Calculated results with some random noise added

{"formula": "zincblende SiC", "case": "N–vacancy defect pair (N_C–V_C)", "xc": "approximate hybrid DFT (HSE06)", "binding energy (positive if they attract) (N_C(+1) + v_C(+1) → N_C–v_C(+2)) [eV]": -0.18}
{"formula": "alpha-Al2O3", "sg": "R-3c", "case": "Ti on Al's site next to Y on Al's site", "xc": "approximate hybrid DFT (HSE06)", "transition level above valence band (+1/0) [eV]": 4.27}
{"formula": "Si-I", "case": "Au–F defect pair (Au_Si–Fᵢ)", "xc": "approximate hybrid DFT (HSE06)", "binding energy (positive if they attract) (Au_Si(+1) + F_i(+1) → Au_Si–F_i(+2)) [eV]": 0.47}
{"formula": "m-HfO₂", "case": "Si–Cu defect pair (Si_Hf–Cuᵢ)", "xc": "approximate hybrid DFT (HSE06)", "transition level above valence band (+1/0) [eV]": 3.94}